Rough figures, taken from calculations and perturbed at random.

Checked the approximate DFT (r2SCAN) migration barrier ΔE$_{m}$ in all three dimensions (upper limit) for interstitial zirconium diffusion in zircon-type HfSiO$_{4}$ (doubly positive) and got about 2.4 eV.
Note on interstitial boron diffusion in orthorhombic NiSi: migration barrier ΔE$_{m}$ in all three dimensions (upper limit) with approximate DFT (r2SCAN) is about 1.19 eV.
System: V$_\text{Ta}$-mediated Mo$_\text{Ta}$ diffusion in WC-type TaN; functional: approximate DFT (r2SCAN); migration barrier ΔE$_{m}$ in all three dimensions (upper limit): about 3.90 eV.
Question: For interstitial beryllium diffusion in β-Ga$_{2}$O$_{3}$ (doubly positive), what is the migration barrier ΔE$_{m}$ in all three dimensions (upper limit) in approximate DFT (r2SCAN)? Answer: 1.15 eV.
In the case of interstitial iron diffusion in GaN (doubly positive, unpaired electrons: 4), the migration barrier ΔE$_{m}$ in all three dimensions (upper limit) from approximate DFT (r2SCAN) is about 1.6 eV.
